Surrogate-model predictions

When P4<sub>2</sub>/mnm RuIn<sub>3</sub>(001)/Pa-3 MgTe<sub>2</sub>(100) is calculated with estimated r²SCAN+rVV10, the ideal work of separation is 1.59 J m-2. We ran estimated r²SCAN+rVV10 on P-3m1 Sc<sub>2</sub>C(01-11)/P4<sub>1</sub>2<sub>1</sub>2 Ti<sub>5</sub>Si<sub>4</sub>(100) and found that its ideal work of separation is 3.46 J m-2. We ran estimated r²SCAN+rVV10 on Fddd TiSi<sub>2</sub>(111)/P6<sub>3</sub>/m Ti<sub>3</sub>Se<sub>4</sub>(10-10) and found that its ideal work of separation is 1.47 J m-2. We ran estimated r²SCAN+rVV10 on Fm-3m Ca(100)/I-42d CaGeN<sub>2</sub>(001) (remark: this method failed a lab check: work of separation) and found that its ideal work of separation is 2.47 J m-2. When Fd-3m Lu<sub>2</sub>Ti<sub>2</sub>O<sub>7</sub>(100)/F-43m BeSe(100) is calculated with estimated r²SCAN+rVV10, the ideal work of separation is 1.21 J m-2. When P4132 Ta3Al2C(110) on Pm-3m K3AuO(110) is calculated with estimated r²SCAN+rVV10 (remark: this method failed a lab check: work of separation), the ideal work of separation is 1.77 J m-2. When Pm-3m TiRu(110)/P6/mmm TaB<sub>2</sub>(10-11) is calculated with estimated r²SCAN+rVV10, the ideal work of separation is 4.48 J m-2. We ran estimated r²SCAN+rVV10 on Fm-3m Fe<sub>3</sub>Si(110)/Pm-3m Ca<sub>3</sub>SnO(110) (remark: this method failed a lab check: work of separation) and found that its ideal work of separation is 1.31 J m-2. When P4<sub>2</sub>/mnm MoO<sub>2</sub>(001)/Fd-3m LaNi<sub>2</sub>(110) is calculated with estimated r²SCAN+rVV10, the ideal work of separation is 2.35 J m-2. When Fm-3m Pt(111)/Pm-3m SrTl(100) is calculated with estimated r²SCAN+rVV10, the ideal work of separation is 3.17 J m-2. When Pm-3m Ni<sub>3</sub>Ge(111)/Fd-3m LiGa(111) is calculated with estimated r²SCAN+rVV10, the ideal work of separation is 1.92 J m-2. We ran estimated r²SCAN+rVV10 on Imm2 Cu<sub>2</sub>SnTe<sub>3</sub>(101)/Fm-3m Pt(111) and found that its ideal work of separation is 2.27 J m-2.